# Machine-learning estimates for known or invented materials (not calculations)

At the ML-r2SCAN level, the Ca2In/InGaP2(001) metal-semiconductor junction shows an interface energy of -1.1 J/m².
At the ML-PBEsol level, orthorhombic Hf2Ge2H (space group No. 38) shows a rigidity modulus of 82 GPa.
According to ML-HSE06, S on Ga's site in SrGa4S7 (space group Pmn21) (remark: further charges may be stable) has a (0/-1) level relative to the valence band maximum of 1.4 eV.
At the ML-r²SCAN+rVV10 level, monoclinic C32H24N2O8Rh2 (space group No. 12) shows a m_e* of 5 m_e.
At the ML-HSE06+SOC level, an Al0.4375In0.5625P/AlSb heterostructure (substrate: GaAs(001)) (remark: this method failed a lab check) shows a valence band lineup (first layer measured from the second layer) of -1.4 eV.
According to ML-r2SCAN, monoclinic CdC6O4N2H2 (space group No. 14) has an effective mass of a hole (m*_h) of 6 m_e.
At the ML-r²SCAN+rVV10 with HSE06 band edges level, FeP2(001) with a Pd(110) overlayer (remark: this method failed a lab check) shows a Schottky barrier height for electrons of 0.8 eV.
At the ML-r2SCAN level, the (11-1) surface of Zr4Ta3GaGeC6 (space group P2/m) shows a surface energy σ of 1.7 J/m².
At the ML-r²SCAN+rVV10 with HSE06 band edges level, the NaTaO3(001)/Ir(111) interface shows a Schottky barrier height for electrons of 0.8 eV.
At the ML-r²SCAN+rVV10 level, melt-quenched amorphous hafnium aluminum strontium oxynitride (Hf0.67Al0.2Sr0.13O0.725N0.697) (remark: a learned potential made the glass) shows a tensile modulus of 138 GPa.
At the ML-r2SCAN level, La-doped Ni at 800 K shows a free energy of grain boundary segregation of -2.2 eV.
At the ML-r2SCAN level, melt-quenched amorphous Al0.62Ca0.29Ti0.09O1.4 (remark: a learned potential made the glass) shows a low-frequency dielectric constant of 10.
According to ML-r²SCAN+rVV10, Pd(111)/monolayer Bi2Se3 has an unrelaxed interfacial cleavage energy of 1.6 J/m².
According to ML-r2SCAN, Sr2Pt9Al16 (space group Immm) has an estimated E_g of 0.0 eV.
According to ML-r2SCAN, orthorhombic AgSrF7 (space group No. 62) has an effective mass of a hole (m*_h) of 5 m_e.
At the ML-r2SCAN level, monoclinic Sc3Zr4Ga8 (space group No. 12) shows a bulk modulus B_0 of 100 GPa.
According to ML-r²SCAN+rVV10 with HSE06 band edges, ZnAl2Se4(100) with a Mo(100) overlayer (remark: this method failed a lab check) has a Schottky barrier height for electrons of 1.7 eV.
At the ML-LDA level, RbCaZrNbO6 (space group F-43m) shows a bulk modulus B_0 of 186 GPa.
At the ML-r²SCAN, quasi-harmonic to first order level, orthorhombic TiSnO4 (space group No. 35) shows a direction-averaged linear expansion coefficient α_L(300 K) computed with the r2SCAN functional of 5 ×10⁻⁶ K⁻¹.
According to ML-r2SCAN, the Sr_Rh–Rh_Sr double antisite in orthorhombic Sr2RhPt (space group No. 38) (charge: 0) has a defect formation energy E_form of a closely spaced antisite pair of 3.0 eV.
According to ML-r²SCAN+rVV10 with HSE06 band edges, MgBr2(0001)/CuGaS2(101) has a valence band lineup (film measured from the substrate) of -2.2 eV.
According to ML-HSE06, Rb3PaTe4 (space group Cmmm) has an estimated E_g of 1.5 eV.
At the ML-r²SCAN+rVV10 level, CSe (space group Cmc21) shows a bulk modulus B_0 of 28 GPa.
At the ML-r2SCAN level, monoclinic Y2Ir2Ge (space group No. 15) shows an estimated E_g of 0.0 eV.
At the ML model of a learned potential level, melt-quenched amorphous Sc0.56Ga0.33La0.11Ox shows a density (d) of 4.4 g/cm³.
According to ML-r²SCANh, monoclinic Ag2GeSiS4 (space group No. 8) has an ε_∞ of 6.6.
At the ML-r2SCAN level, the (110) orthorhombic TiV5 surface (space group No. 65) shows a surface energy σ of 2.4 J/m².
At the ML-r²SCAN+rVV10 level, monoclinic LaAl3Te6 (space group No. 3) shows an E_f of -0.8 eV per atom.
According to ML-r2SCAN, YGa3Te6 (space group Ia-3) has an ε_∞ of 9.
According to ML-r2SCAN, BaHf15O31 (space group P1) has an E_f of -3.8 eV per atom.
At the ML-r2SCAN level, orthorhombic Co2Ni2N (space group No. 51) shows a bulk modulus B_0 of 220 GPa.
According to ML-HSE06, triclinic MoO(TeO4) (space group No. 2) has an ε_∞ of 4.9.